Task: estimate the ML-r2SCAN+rVV10 with HSE06 band edges result for the Fm-3m Rh(111)/P63/mmc BaAgSb(0001) contact (remark: this method failed a lab check).
Answer: n-SBH 0.83 eV

Task: estimate the ML-r2SCAN+U result for Cu3(PO4)2 (P21/c).
Answer: formation energy per atom -1.76 eV atom⁻¹

Task: estimate the ML-r2SCAN result for CsO4RbZn3 (Cm).
Answer: estimated VBM–CBM gap 2.07 eV

Q: What does ML-HSE06 give for Al2DyO6Rb3 (I-42d) (remark: 4f levels left out)?
A: The estimated VBM–CBM gap is 5.14 eV.

Task: estimate the ML-r2SCAN+rVV10 result for SiC:H glass (19 at.% Si, 71 at.% C and 10 at.% H, mass density 2.128 g cm⁻³) (remark: a learned potential made the glass).
Answer: elastic modulus 164 GPa

Q: What does ML-r2SCAN give for a (001) slab of AlMo4Pd (Amm2)?
A: The surface energy σ is 2.23 J/m2.

Task: estimate the ML-RPBE result for a (10-1) slab of CuTaTe2 (P21/m).
Answer: RPBE adsorption energy of N 0.53 eV

Q: What does ML-r2SCAN+rVV10 give for I3P2SbSr6 (C2/m)?
A: The CBM effective mass is 0.46 m_0.

Task: estimate the ML-r2SCAN+rVV10 result for LaMg11Hg (C2/m).
Answer: K_0 44.2 GPa

Q: What does ML-r2SCAN+rVV10 give for a (10-1) slab of AgCl4KSr (P21/m)?
A: The VBM depth below vacuum is 5.97 eV.

Q: What does ML-HSE06 give for a Mn substitutional on Th in ThNI (thorium nitride iodide) (P4/nmm) (remark: further charges may be stable)?
A: The (0/1-) thermodynamic transition level above the valence band edge is 0.24 eV.

Task: estimate the ML-r2SCAN result for Hf–Si–Al–O–N glass (24.7 at.% Hf, 6.3 at.% Si, 3.8 at.% Al, 60.7 at.% O and 4.6 at.% N) (remark: a learned potential made the glass).
Answer: static dielectric constant ε_0 15.2

Task: estimate the ML-r2SCAN result for Ca2MgSn (P4/mmm).
Answer: Drude plasma frequency 3.80 eV

Q: What does ML-HSE06+SOC give for the InGaAs (In content 56.25%)–In0.4375Ga0.5625As0.75Sb0.25 heterointerface, pseudomorphic on InP(001) (remark: this method failed a lab check)?
A: The valence band offset E_v(In0.5625Ga0.4375As) − E_v(In0.4375Ga0.5625As0.75Sb0.25) is -0.29 eV.

Q: What does ML-r2SCAN give for amorphous SiO2/HfO2 with an oxide layer of Ga (remark: a learned potential made the glass; this method failed a lab check; the HfO2 is largely crystalline)?
A: The ΔV_th is 0.134 V.

Task: estimate the ML-r2SCAN+rVV10 result for Ta–W–Ga–O glass (25.3 at.% Ta, 2 at.% W, 1.4 at.% Ga and 71.3 at.% O) (remark: a learned potential made the glass).
Answer: mass density 7.16 g/cm3